Machine-learning estimates, not calculations

{"formula": "LuS(100) [Fm-3m] with a ScAl3(100) [Pm-3m] overlayer", "xc": "ML-estimated r²SCAN+rVV10", "work of separation (WoS) [J/m^2]": 1.54}
{"formula": "Fe2B(001) [I4/mcm] with a MoB(001) [I4_1/amd] overlayer", "xc": "ML-estimated r²SCAN+rVV10", "work of separation (WoS) [J/m^2]": 6.18}
{"formula": "TaC(100) [Fm-3m] with a Ru(10-11) [P6_3/mmc] overlayer", "xc": "ML-estimated r²SCAN+rVV10", "work of separation (WoS) [J/m^2]": 3.67}
{"formula": "P63/mcm Zr5Ge3(10-10) on P6/mmm YB2(11-20)", "xc": "ML-estimated r²SCAN+rVV10", "work of separation (WoS) [J/m^2]": 3.27}
{"formula": "ZnPtF6(01-12) [R-3] with a Sr3P2O8(01-12) [R-3m] overlayer", "xc": "ML-estimated r²SCAN+rVV10", "work of separation (WoS) [J/m^2]": 0.8}
{"formula": "ScB2(10-11) [P6/mmm] with a Ti6O(0001) [P-31c] overlayer", "xc": "ML-estimated r²SCAN+rVV10", "work of separation (WoS) [J/m^2]": 3.71}
{"formula": "B6As(0001) [R-3m] with a Ti3AlC2(0001) [P6_3/mmc] overlayer", "xc": "ML-estimated r²SCAN+rVV10", "remark": "this method failed a lab check: work of separation", "work of separation (WoS) [J/m^2]": 5.45}
{"formula": "NaInS2(10-14) [R-3m] with a SrTiN2(001) [P4/nmm] overlayer", "xc": "ML-estimated r²SCAN+rVV10", "work of separation (WoS) [J/m^2]": 1.08}